Estimated by a model fitted to DFT

Im-3m Ir3Ge7(100) on Fm-3m YSe(100) | ML-estimated r2SCAN+rVV10 | work of separation (WoS): 1.86 J m-2